double-layer PdAsS
functional: ML-r2SCAN+rVV10
remark: this method failed a lab check
work of adhesion (W$_{ad}$): 0.458 J/m^2

Cu$_2$CrVP$_4$O$_{14}$ in #2
functional: ML-r2SCAN+U
hole effective mass m$_p$*: 14.5 m₀

Ti$_3$SiC$_2$ deposited on β-Ga$_2$O$_3$ (001)
functional: ML-DFT (r2SCAN)
interfacial energy σ: -2.74 J/m^2

InGaAs (87.5% In)/AlGaAs (25% Al), coherently strained to (001)-oriented GaAs
functional: ML-HSE06+SOC
remark: this method failed a lab check
valence band lineup (In$_{0.875}$Ga$_{0.125}$As measured from Al$_{0.25}$Ga$_{0.75}$As): 0.44 eV

Ti$_{0.64}$Zr$_{0.24}$Ba$_{0.12}$O$_{1.88}$ glass
functional: ML-r2SCAN+rVV10
remark: a learned potential made the glass
E$_{form}$: -3.44 eV per atom

amorphous Bi58W42 oxide
functional: ML-r2SCAN+rVV10
remark: a learned potential made the glass
elastic modulus: 40.9 GPa

CrSc$_3$C$_4$ in #71
functional: ML-r2SCAN+rVV10
shear modulus of elasticity: 134 GPa

Hf$_2$ON$_2$ in #1, Fe$_{\mathrm{Hf}}$ defect
functional: ML-r2SCAN with HSE06 band edges
remark: further charges may be stable
transition level ε(1+/0) measured from the VBM: 0.40 eV

zinc aluminum lanthanum boron oxynitride glass (Zn$_{0.62}$Al$_{0.23}$La$_{0.1}$B$_{0.05}$O$_{0.534}$N$_{0.437}$)
functional: ML-r2SCAN+rVV10
remark: a learned potential made the glass
E$_{form}$: -1.58 eV per atom

C$_{20}$H$_{32}$CoN$_6$O$_{12}$ in #2, at 300 kelvin
functional: ML-DFT (r2SCAN)
monoisotopic lattice thermal conductivity: 1.92 W/(m·K)

silicon lanthanum oxynitride glass (Si$_{0.69}$La$_{0.31}$O$_{1.001}$N$_{0.563}$)
functional: an ML model of a learned potential
density ρ: 4.06 g/cm³

LaPt$_5$ deposited on InAlP$_2$ (001)
functional: ML-r2SCAN with HSE06 band edges
remark: this method failed a lab check
barrier height Φ$_{Bn}$: 1.15 eV